According to ML-HSE06 + SOC, the In0.0625Al0.1875Ga0.75P–GaAs heterointerface on a (001) Zn0.625Cd0.375Se substrate (remark: this method failed a lab check) has a conduction band offset ΔEc (positive if lower in In0.0625Al0.1875Ga0.75P) of -0.16 eV. At the ML-r²SCAN level, ZnBe2Ti4B4 (Cmmm, no. 65) shows a predicted bandgap energy of 0.00 eV. At the ML-r2SCAN+rVV10 with HSE06 band edges level, TbMg(110) [Pm-3m]/HfZrO4(001) [P2_1] [ferroelectric hafnia (100)] (remark: this method failed a lab check; 4f levels left out) shows an electron injection barrier of 1.05 eV. At the ML-r²SCAN level, a-Zn0.49Al0.34Si0.17O1.34 (remark: a learned potential made the glass) shows a static dielectric constant ε0 of 9.2. At the ML-r²SCAN level, Ga2NiFe (Pnma, no. 62) shows an unscreened plasma frequency of 2.67 eV. According to ML-r²SCAN, Cu2GdO4 (I4_1/a, no. 88) has a G of 67 GPa. According to ML-r2SCAN with HSE06's shift, a-Si0.78Zr0.22OxNy (N/(N+O) = 0.38) (remark: a learned potential made the glass; this method failed a lab check) has a predicted optical band gap Eg from the Tauc plot of 3.92 eV. According to ML-HSE06, polonium(IV) oxide (I4_1md, no. 109) has an electronic contribution to the dielectric constant of 5.92. At the ML-r²SCAN level, the (100) surface of LaSi2Zn4 (P4_2/mnm, no. 136) shows a vacuum work function of 3.52 eV. According to ML-r²SCAN, Co2Na5H11 (R-3c, no. 167) has an electronic contribution to the dielectric constant of 3.34. At the ML-r2SCAN+rVV10 level, monolayer GaSe on Ta2Se shows a work of adhesion W_adh for rigid separation of 0.28 J/m². According to ML-r²SCAN, the (01-15) surface of SrLi4As2 (R-3m, no. 166) (from the bulk band edges) has an ionization potential of 3.47 eV. According to ML-r²SCAN, MoHf2 (I4/mmm, no. 139) (remark: without LO-TO splitting) has a highest phonon wavenumber at q = 0 (without LO–TO splitting) of 191 cm-1. At the ML-r²SCAN level, a neutral oxygen-site vacancy (V(O)) in LaKO2 (R-3m, no. 166) (O-rich) shows an energy of formation of 6.90 eV. At the ML-r2SCAN+rVV10 level, a-Al42Se43Te15 (remark: a learned potential made the glass) shows a density of 4.06 g/cm^3. At the ML-r2SCAN+rVV10 level, Nb16CsSi4Te16 (P4/m, no. 83) shows a bulk modulus B of 25.6 GPa. According to ML-r2SCAN+U, aluminium orthovanadate (C2/m, no. 12) has a predicted bandgap energy of 2.64 eV. According to ML-r2SCAN with HSE06 band edges, a fluorine-site vacancy (V(F)) in ScAsF6 (R-3, no. 148) (remark: further charges may be stable) has an acceptor ionization energy (0/-) of 3.88 eV. According to ML-HSE06 + SOC, In0.3125Al0.6875N/Al0.0625Ga0.9375N on AlN(0001) (remark: this method failed a lab check) has a valence band offset ΔEv (positive if lower in Al0.0625Ga0.9375N) of 0.09 eV. At the ML-r²SCAN level, LaInSbP (P3m1) shows a bulk modulus B of 55 GPa. At the ML-HSE06 level, C on P's site in CoP3 (Im-3) (remark: further charges may be stable) shows an acceptor ionization energy (0/-) of 0.00 eV. According to ML-r²SCAN, Fe2YB2 (I4/mmm, no. 139) has an unscreened plasma frequency of 3.74 eV. According to ML-r²SCAN, ordered Li4Hf0.75Zr5.25N7O (Cmcm, no. 63) has a G of 136 GPa. According to ML-r2SCAN+rVV10, Pb(111) on HfC(110) (rock salt type) (remark: this method failed a lab check) has a separation work of 2.36 J/m². According to ML-r²SCAN, BiHgCe3La3O2 (R-3m, no. 166) has a predicted bandgap energy of 0.00 eV. According to ML-HSE06, ordered Y2ScSb2.25P0.75 (Cmmm, no. 65) has a predicted bandgap energy of 0.00 eV. At the ML-r²SCAN level, Ga2Cu2PdSr (Cmmm, no. 65) shows a formation energy per atom of -0.42 eV atom⁻¹. At the ML-r²SCAN level, the Zn–Bi antisite pair in IrZn2BiO8 (Cmmm, no. 65) (charge: 0) shows a swap energy ΔE_swap for two nearby atoms of 0.76 eV. According to ML-RPBE, the (110) surface of Rh2RuB (Pnma, no. 62) has a ΔE_S (RPBE) of -1.89 eV. At the ML model of a learned potential level, amorphous Hg29Ge13Se43Te15 shows a density of 5.00 g/cm^3. At the ML-r²SCAN level, the (210) surface of Cu2GaHfSi8 (P4/mmm, no. 123) shows a vacuum work function of 4.52 eV. According to ML-r2SCAN+rVV10, C8H18Cl3O5Pr (P-1) has an electron effective mass m* of 6.7 m0.